Learned estimates of DFT results for real and hypothetical materials (not calculations).

[ML-r2SCAN meta-GGA] Sb₂AsSe in Pca2₁: predicted band gap = 0.00 eV
[ML-r²SCAN+rVV10] P-31m SrSb2O6(11-20) on R-3c Fe2O3(10-11) (remark: this method failed a lab check): work of separation = 1.74 J/m²